All values below are estimates from a machine-learned model of what the named method would give, not calculations or measurements. Some random noise has been added.

Evaluating the segregation energy for an extra Au atom between lattice sites at the LaGa2/Si(110) interface (remark: an idealized interface) with ML-predicted r2SCAN gives -2.5 eV.
Estimated dopant segregation energy for the Cr3Ge/Ge(111) interface with a single vanadium interstitial (remark: an idealized interface) (ML-predicted r2SCAN): about -3.08 eV.
The ML-predicted r2SCAN best-site segregation energy (interface minus semiconductor interior) for N at an interstitial site at the Si(111) face beneath a layer of PdGe (remark: an idealized interface) is -1.1 eV.
The ML-predicted r2SCAN prediction for the minimum segregation energy (interface minus semiconductor interior, at the most favourable site) of the Bi_Si substitutional defect at the boundary between SiGe(110) and a film of Re (remark: an idealized interface) is about -1.2 eV.
ML-predicted r2SCAN predicts the segregation energy (negative when the best interface site is more stable than a site inside the semiconductor) for a single Al atom replacing Si at the buried interface of AuCu3-covered Si(001) (remark: an idealized interface) to be -0.9 eV.
The ML-predicted r2SCAN value of the segregation energy (best interface site versus semiconductor bulk, negative values favour pile-up) for substitutional B on the Si site located at the Si(001)/Nb4N5 boundary (remark: an idealized interface) is about -0.90 eV.
Going by ML-predicted r2SCAN, the bulk-to-interface segregation energy for interstitial Zn located at the Ge(110)/GdSi boundary (remark: an idealized interface) should be -2.03 eV.
Result for the Pd/Si(001) heterointerface hosting a single Se atom replacing Si (remark: an idealized interface), ML-predicted r2SCAN level, dopant segregation energy (positive if the dopant prefers the semiconductor interior to every interface site): -2.08 eV.
Checked the ML-predicted r2SCAN solute segregation energy (energy with the dopant at its preferred interface site less that with it in the semiconductor) for a single Zr interstitial at the buried interface of VCoSi-covered Si(111) (remark: an idealized interface) and got -2.72 eV.
For reference, the ML-predicted r2SCAN bulk-to-interface transfer energy (dopant energy at the best interface site minus that in the semiconductor) for interstitial Nb at the boundary between Si(110) and a film of PtSn4 (remark: an idealized interface) is about -1.5 eV.
The entry for Ga substituting for Si at the junction of Tl and Si(001) (remark: an idealized interface) records the ML-predicted r2SCAN dopant segregation energy as -0.81 eV.
The value we adopt for the ML-predicted r2SCAN segregation energy (energy change on moving the dopant from inside the semiconductor to its most stable interface site) of Al on Si(110) with the vanadium interstitial at the interface (remark: an idealized interface) is -3.0 eV.
The interfacial segregation energy (energy at the preferred interface site, taking the semiconductor interior as zero) that ML-predicted r2SCAN assigns to interstitial Fe sitting between the TiCr2 film and the Si(111) surface (remark: an idealized interface) is about -3.3 eV.
At the ML-predicted r2SCAN level, the bulk-to-interface transfer energy (dopant energy at the best interface site minus that in the semiconductor) for the Ca (fcc)/Si(001) heterointerface hosting the S_i defect (remark: an idealized interface) is -6.2 eV.
The ML-predicted r2SCAN data give the solute segregation energy (energy with the dopant at its preferred interface site less that with it in the semiconductor) for the Be_Ge substitutional defect at the buried interface of RhGe-covered Ge(001) (remark: an idealized interface) as about -0.51 eV.
The ML-predicted r2SCAN result for the best-site segregation energy (interface minus semiconductor interior) of an interface between LaSi and Ge(001) containing Al at an interstitial site (remark: an idealized interface) is -3.69 eV.
For the Zr interstitial at the interface of Zr5Ge3 (Mn5Si3 type) on Si(110) (remark: an idealized interface), the ML-predicted r2SCAN energy of segregation (dopant at the optimal interface site minus dopant in the semiconductor) is -2.89 eV.
In the ML-predicted r2SCAN description of Lu5Si3 (relaxed from COD 7222809) on Si(001) with F at an interstitial site at the interface (remark: an idealized interface), the segregation energy is -1.5 eV.
